Approximate values: calculated results with some random noise added.

Our approximate DFT-r2SCAN estimate of the vacancy formation energy (VFE) for vacancy-assisted diffusion of substitutional Ta on Ni sites in fcc nickel (Fm-3m) is about 1.4 eV.
Checked the approximate DFT-HSE06 migration barrier in all three dimensions for Nᵢ migration in zinc-blende aluminum arsenide (F-43m, neutral, unpaired electrons: 1) and got about 1.6 eV.
According to approximate r2SCAN+rVV10, the interface separation energy for the ZrN(100)/BaHCl(001) interface (remark: this method failed a lab check: work of separation) equals 0.69 J/m2.
For reference, the approximate DFT-HSE06 (−/0) defect level below the bottom of the conduction band for a N_B-C_B pair in h-boron nitride is about 1.02 eV.
The interface separation energy obtained with approximate r2SCAN+rVV10 for the Cd(10-10)/DyCl₃(001) interface (remark: this method failed a lab check: work of separation) is about 0.03 J/m2.
Approximate DFT-r2SCAN puts the dopant energy on the Ge lattice site in the second Si₀.₇₅Ge₀.₂₅ atomic layer from the interface, relative to the primary interface site for a substitutional Tl impurity (Ge or Si site) at the Si₀.₇₅Ge₀.₂₅-on-Si(001) interface (1.69×10¹⁴ per cm²) (remark: the alloy is an ordered stand-in) at 0.1 eV.
For the pairing energy (neutral defects, positive means attraction) of interstitial H next to interstitial H in diamond cubic Si (Fd-3m), approximate DFT-HSE06 yields about 1.72 eV.
For Immm Nb3B4(001) on F-43m InP(110) (remark: this method failed a lab check: a barrier's change between two metals on one substrate), approximate r2SCAN+rVV10 with HSE06 band edges gives the Schottky barrier to the conduction band as 0.5 eV.
With exchange and correlation described by approximate DFT-r2SCAN, the interfacial segregation energy relative to bulk GaAs for interstitial Cu at the In₀.₅Ga₀.₅P/GaAs(001) interface (0.78×10¹⁴ per cm²) is -0.2 eV.
The metastable (2+/3+) defect level below the bottom of the conduction band that approximate DFT-HSE06 assigns to a P_N-Ca_Ga pair in wurtzite gallium(III) nitride (remark: Ca_Ga–P_N can rearrange into a lower defect) is 2.4 eV.
If approximate DFT-r2SCAN is used for Asᵢ migration in rutile germanium oxide (P4₂/mnm, +5 charge state), the resulting Em (3D, upper bound) is 1.57 eV.
We consider Co(0001) on ZnO(11−20) (wurtzite structure) (remark: this method failed a lab check: a work of adhesion's change between two substrates), for which the approximate r2SCAN+rVV10 work of interfacial separation per unit area is 1.8 J/m2.
Our approximate DFT-HSE06 estimate of the (−/+) defect level below the bottom of the conduction band for a Gaᵢ-Sc_Ga pair in α-gallium(III) nitride (remark: Sc_Ga–Ga_i(+1) has rearranged away from the named sites; the host may rearrange around Sc_Ga–Ga_i(-1)) is -0.11 eV.
In the case of MgO(100) on RbLaS₂(10-14), the VBO (MgO − RbLaS₂) from approximate r2SCAN+rVV10 with HSE06 band edges is about -0.40 eV.
For reference, the approximate DFT-r2SCAN unrelaxed work of separation for crystalline Cr on amorphous Al2O3 with 4.5 O/nm² between them (remark: a learned potential made the glass) is 2.3 J/m2.
Applied to Auᵢ migration in β-gallia (C2/m, +1 charge state), approximate DFT-r2SCAN gives the activation barrier for migration along the (2 0 -1) plane (upper bound) as 2.1 eV.
Based on approximate DFT-r2SCAN, the metastable (0/+) defect level above the top of the valence band for an Oᵢ-W_Hf pair in monoclinic hafnium dioxide (P2₁/c) is estimated at 0.65 eV.
